Surrogate-model predictions for known or invented materials (not first-principles results)

Compound & Symmetry & Theory & Imaginary dielectric function ε2(633 nm) \\
\hline
hexagonal ErSnPIr₂Ru₂ & P6₃/mmc & ML-r²SCAN & 21.1 \\
orthorhombic PdLi₂Au₄ & Cmmm & ML-r²SCAN & 13.1 \\
orthorhombic CuSiNi₃GeC₂ & Amm2 & ML-r²SCAN & 18.7 \\
orthorhombic Ir₂AuSi₃ & Fmmm & ML-r²SCAN & 14.0 \\